Wherever a method is named below, the value is a machine-learned estimate of what it would give, not a calculation or measurement. Some random noise has been added.

Property: interface segregation energy (lowest-energy interface site minus semiconductor bulk site); system: the Y/SiGe(001) interface with one Ag atom in an interstitial position (remark: an idealized interface); ML-estimated r2SCAN value: about -3.52 eV.
According to ML-estimated r2SCAN, the interface segregation energy for one Se atom in place of a host Si atom at the boundary between Si(111) and a film of BaGe (remark: an idealized interface) equals -2.3 eV.
The segregation energy (energy change on moving the dopant from inside the semiconductor to its most stable interface site) obtained with ML-estimated r2SCAN for the Sn/Si(001) heterointerface hosting one Pd atom in an interstitial position (remark: an idealized interface) is -1.4 eV.
Property: bulk-to-interface segregation energy; system: Na at an interstitial site at the Si(001) face beneath a layer of Ca5Ge3 (relaxed from COD 1525750) (remark: an idealized interface); ML-estimated r2SCAN value: -0.9 eV.
According to ML-estimated r2SCAN, the segregation energy (dopant energy at the best interface site minus that inside the semiconductor) for the Au (fcc)/Si(001) heterointerface hosting the Sb-on-Si substitution (remark: an idealized interface) equals -0.6 eV.
Using ML-estimated r2SCAN, we find that the segregation energy (dopant energy at the best interface site minus that inside the semiconductor) for an interface between Cr and SiGe(110) containing the F_i defect (remark: an idealized interface) is -1.3 eV.
The ML-estimated r2SCAN result for the minimum segregation energy (interface minus semiconductor interior, at the most favourable site) of the C interstitial at the interface between HfGe2 and Si(110) (remark: an idealized interface) is -1.7 eV.
The value we adopt for the ML-estimated r2SCAN dopant segregation energy (best interface site relative to the semiconductor interior, negative if the interface is preferred) of Bi on the Ge sublattice at the buried interface of Be (hcp)-covered Ge(110) (remark: an idealized interface) is about -1.2 eV.
The segregation energy (final minus initial energy as the dopant leaves the semiconductor interior for the best interface site) for the Cl_i defect sitting between the PdGa film and the Si(110) surface (remark: an idealized interface), according to ML-estimated r2SCAN, is about -3.6 eV.
The interface segregation energy that ML-estimated r2SCAN assigns to an extra N atom between lattice sites at the buried interface of RhGe (MnP type)-covered Ge(001) (remark: an idealized interface) is -2.2 eV.
The ML-estimated r2SCAN value of the segregation energy (best interface site versus semiconductor bulk, negative values favour pile-up) for one S atom in an interstitial position at the junction of TiN and Si(001) (remark: an idealized interface) is about -2.2 eV.
For the segregation energy (energy change on moving the dopant from inside the semiconductor to its most stable interface site) of an extra Pt atom between lattice sites at the TiB (relaxed from COD 9008946)/Si(001) interface (remark: an idealized interface), ML-estimated r2SCAN yields -3.0 eV.
ML-estimated r2SCAN dopant segregation energy (positive if the dopant prefers the semiconductor interior to every interface site) for Hf at an interstitial site at the buried interface of Cd (hcp)-covered Si(111) (remark: an idealized interface): -1.5 eV.
Here the interface segregation energy for a single N interstitial at the interface of Ru2Si on Ge(111) (remark: an idealized interface) is given by ML-estimated r2SCAN as -1.8 eV.
[ML-estimated r2SCAN] The segregation energy per atom (most stable interface position minus a position inside the semiconductor) for substitutional As on the Si site sitting between the ZrMo2 (relaxed from COD 1522745) film and the Si(110) surface (remark: an idealized interface) is -1.2 eV.
Within the ML-estimated r2SCAN approximation, the segregation energy (final minus initial energy as the dopant leaves the semiconductor interior for the best interface site) for C substituting for Si sitting between the Mo film and the SiGe(110) surface (remark: an idealized interface) takes the value -1.49 eV.
In the ML-estimated r2SCAN description of one In atom in place of a host Si atom at the interface of TiSi on SiGe(001) (remark: an idealized interface), the minimum segregation energy (interface minus semiconductor interior, at the most favourable site) is -0.8 eV.
We report the ML-estimated r2SCAN best-site segregation energy (interface minus semiconductor interior) for the Yb/Si(110) interface with Hf at an interstitial site (remark: an idealized interface) as -2.4 eV.
